crystal	space group	functional	remark	result
SrCu3Te3	R-3	ML-r2SCAN	-	stiffness coefficient c44 13 GPa
Ca8AgZn2	C2/m	ML-r2SCAN	-	C_abs/V of a small sphere in water (400–700 nm) 53 μm²/μm³
lanthanum cobalt scandium germanide (LaCoScGe₂)	I4̄m2, tetragonal	ML-r2SCAN	probably metallic, and in good metals electrons carry most of the heat	minimum lattice thermal conductivity 0.82 W m-1 K-1
BaTa2O6	P-31m	ML-r2SCAN	-	effective mass of holes in the c direction 1.8 m0
intermetallic CaMg₂Zn₂Sn₂	R3̄m, rhombohedral	ML-r2SCAN	-	width of the hyperbolic region 0.00 eV
FeHO	P4₂/m, tetragonal	ML-r2SCAN+U	-	average speed of sound 3.7 km/s
TaAuZn	P4/nmm	ML-r2SCAN	-	Im ε_inter at ħω = 3 eV 16
Ge4H8CuO6	Cmme	ML-r2SCAN+rVV10 shifted to the HSE06 gap	-	long-wavelength index of refraction 1.7
intermetallic Pd₄CuMg	C2/m, monoclinic	ML-r2SCAN	-	mean imaginary part of the interband dielectric function from 800 to 2500 nm 29
intermetallic Ra₂Sn	Fm3̄m, cubic	ML-r2SCAN with spin–orbit coupling	-	r2SCAN E_g w/ SOC 0.1 eV
intermetallic ZrScMg	Imma, orthorhombic	ML-r2SCAN	-	ρ·λ 20 ×10⁻¹⁶ Ω m²
zinc manganese oxide (ZnMnO₃)	P2/m, monoclinic	ML-HSE06	-	ρ 5.6 g/cm^3